Surrogate-model predictions

At the surrogate r2SCAN+rVV10 level, CaAgP(0001) grown on Ba$_{2}$NF(01-12) shows a work of separation per unit area of 1.23 J m-2. According to surrogate r2SCAN+rVV10, Pd(001) on top of MoC(10−11) (remark: this method has passed no lab check, and failed one on pairs that react) has an interface separation energy of 4.33 J m-2.